Machine-learning estimates, not calculations

crystal & space group & system & theory & remark & result \\
\hline
hexagonal La2O3 & P-3m1 & Si on La's site next to Zn on La's site & ML-HSE06 & shallow levels aren't counted & (+2/+1) thermodynamic transition level above the valence band edge 0.79 eV \\
ferroelectric orthorhombic HfO$_2$ & - & Na$_\text{Hf}$–Ca$_\text{Hf}$ complex & estimated HSE06 & shallow levels aren't counted & (-1/-3) thermodynamic transition level above the valence band edge 1.54 eV \\